Predictions of a model fitted to DFT.

| Compound | Symmetry | System | Method | Remark | Result |
|---|---|---|---|---|---|
| monolayer WSi2N4 contacted by TiSe2 | - | - | ML-r2SCAN+rVV10 with HSE06 band edges | this method failed a lab check | Ec − EF at the interface 2.32 eV |
| dimagnesium titanate (Mg2TiO4) | Cm | Cl dopant on an O site, at the defect's most favorable μ limit | ML-r2SCAN with HSE06 band edges | further charges may be stable | formation energy with the Fermi level at midgap -0.37 eV |
| Ti2MoAl | Ama2 | (211) surface plane | ML-r²SCAN | - | E_surf 2.23 J/m² |
| Zn2PbGeN4 | Pmn2_1 | (120) surface plane | an ML model of the study of adsorption in HSE06 (starting from r2SCAN+rVV10's structures) | - | Ead of S using HSE06 -0.27 eV |
| MgGe4Te5 | I4 | - | ML-r2SCAN+rVV10 | - | formation enthalpy -0.20 eV per atom |
| Pm-3m ErMg(111) on F-43m InSb(110) | - | - | ML-r2SCAN+rVV10 | this method failed a lab check | W_sep 2.23 J/m² |
| Y40Mg7AlRh32 | P4/mmm | - | ML-r²SCAN | - | ħω_p 2.78 eV |
| MgPt8 | Pc | Pt/Mg site exchange, charge: 0 | ML-r²SCAN | - | energy cost of swapping two nearby atoms 0.31 eV |
| bilayer LiInBr4O12 | - | - | ML-r2SCAN+rVV10 | this method failed a lab check | work of separation W_sep 0.510 J/m² |
| cadmium peroxide (CdO2) | Pa-3 | interstitial H | ML-r2SCAN with HSE06 band edges | further charges may be stable | (0/-) thermodynamic transition level above the valence band edge 0.88 eV |
| TiAl(101)/TaN-terminated Ta2N(−12−11) (ε-Fe2N type) stack | - | - | ML-r2SCAN+rVV10 | this method failed a lab check | W_sep 3.80 J/m² |
| hexagonal Hf5Si3(10-10) deposited on tetragonal Hf2Ge(211), fit 4 | - | - | ML-r2SCAN+rVV10 | this method failed a lab check | W_sep 3.86 J/m² |
| amorphous Y-doped Nb2O5 (19 cation % Y) | - | - | ML-r2SCAN with HSE06's shift | a learned potential made the glass; this method failed a lab check | estimated Tauc gap energy ET 4.26 eV |
| KNaSnBr4 | P2_1/m | - | ML-r2SCAN+U+rVV10 | - | me* 0.79 m0 |
| Ag2Mo3Te3O16 | C2 | - | ML-r²SCAN | - | incompressibility 42.6 GPa |
| KNb0.5Sb0.5O3/K0.5Ag0.5NbO3 interface, strained to PbSnO3 (001) | - | - | an ML model of a dielectric-dependent hybrid+SOC | this method failed a lab check | ΔEv (first layer relative to the second layer) -0.56 eV |
| AlAs/SiGe (12.5% Ge) interface, strained to GaAs (110) | - | - | ML-HSE06+SOC | this method failed a lab check | ΔEc (second layer relative to the first layer) -0.36 eV |
| Pt3Ge | I4/mcm | Pt and Ge on each other's sites, charge: 0 | ML-r²SCAN | - | energy cost of swapping two nearby atoms 1.67 eV |
| La8RhPt2 | C2/m | - | ML-r²SCAN | - | ħω_p 2.28 eV |
| Ni3Cu2 | P-3m1 | - | ML-r²SCAN | - | formation enthalpy 0.06 eV per atom |
| YTaFe10Sn7 | P2_1 | - | ML-PBEsol | - | bulk resistivity at room temperature 136 μΩ cm |
| cubic YSb(100)/wurtz-stannite Cu2MgSiSe4(110) contact, fit 3 | - | - | ML-r2SCAN+rVV10 with HSE06 band edges | this method failed a lab check | Ec − EF at the interface 0.93 eV |
| NbPdAuAg | P4mm | - | ML-r²SCAN | - | ħω_p 5.72 eV |
| ordered Cd0.25Zn0.75Se | P-43m | Al dopant on a Zn site | ML-r2SCAN with HSE06 band edges | further charges may be stable | (+/0) thermodynamic transition level above the valence band edge 2.09 eV |